Estimates for ideal, clean interfaces

Crystal; Functional; Remark; Work of separation [J/m²]
cubic GeTe(111) on hexagonal SrAgP(10-12); ML-r2SCAN+rVV10; -; 0.94
Ga(010)/WO3(001) (monoclinic tungsten trioxide structure); ML-r2SCAN+rVV10; this method failed a lab check: a work of adhesion's change between two substrates; 0.87
Pbcn Mo2C(010) on P6/mmm HfB2(0001); ML-r2SCAN+rVV10; -; 5.24
tetragonal W5Si3(110) on cubic V3Sb(110); ML-r2SCAN+rVV10; -; 5.67
cubic TaIr3(100) on tetragonal LaCuOSe(101); ML-r2SCAN+rVV10; this method failed a lab check: work of separation; 2.48
orthorhombic LaFeO3(100) on cubic ZnS(100); ML-r2SCAN+rVV10; -; 0.97
hexagonal MoP(0001) on orthorhombic LaRh(010); ML-r2SCAN+rVV10; -; 2.79
orthorhombic HfSi2(021) on cubic Ge(111); ML-r2SCAN+rVV10; this method failed a lab check: work of separation; 1.74
cubic Co2MnSi(110) on hexagonal LiO(0001); ML-r2SCAN+rVV10; this method failed a lab check: work of separation; 2.23
hexagonal NbB2(10-11) on tetragonal CaZnF4(112); ML-r2SCAN+rVV10; this method failed a lab check: work of separation; 0.99
cubic TiC(100) on cubic Ir2P(110); ML-r2SCAN+rVV10; -; 2.79
Fm-3m Na2S(111) on P6322 BaAl2O4(0001); ML-r2SCAN+rVV10; -; 1.17
Al3Sc(111)/LaInO3(010) (orthorhombic perovskite structure); ML-r2SCAN+rVV10; this method failed a lab check: a work of adhesion's change between two substrates; 2.82
Fm-3m ScS(100) on I4/mmm Mn2Au(001); ML-r2SCAN+rVV10; -; 1.65
orthorhombic CaTiO3(010) on trigonal Mg3Sb2(0001); ML-r2SCAN+rVV10; -; 1.4
cubic Ir(110) on orthorhombic WP2(010); ML-r2SCAN+rVV10; -; 3.71